Estimated by a model fitted to DFT

rutile GeO2, vacant O site and a single Na atom replacing Ge on neighbouring sites; ML-predicted HSE06; binding energy evaluated at mid-gap 3.42 eV
monoclinic HfO2, Cd on Hf's site next to La on Hf's site; ML-predicted HSE06; binding energy evaluated at mid-gap -0.19 eV
alpha-Al2O3 (R-3c), 1NN complex of interstitial Cr with Ag on the Al sublattice; ML-HSE06; binding energy (positive if they attract) (Fermi level at mid-gap) 1.87 eV
monoclinic ZrO2 (P21/c), substitutional S on the O site adjacent to interstitial H; ML-predicted HSE06; binding energy (attraction positive) for S_O(+4) + H_i(+1) → S_O–H_i(+5) -0.3 eV
alpha-quartz SiO2 (P3221), Na substituting for Si beside B at a Si site; ML-estimated HSE06; binding energy (positive if they attract) (B_Si(-1) + Na_Si(0) → B_Si–Na_Si(-1)) 2.14 eV
wurtzite AlN, Fe at an Al site paired with a Mo atom occupying an Al site; surrogate HSE06; energy released by the reaction Fe_Al(0) + Mo_Al(+3) → Fe_Al–Mo_Al(+3) -0.13 eV
bulk hexagonal BN, Sc substituting for B and Be substituting for B on neighbouring sites; ML-HSE06; fixed-charge binding energy for Be_B(0) + Sc_B(0) → Be_B–Sc_B(0) 1.09 eV
β-Ga2O3, Cl substituting for O next to Si replacing an O atom; ML-estimated HSE06; binding energy of the neutral pair 1.12 eV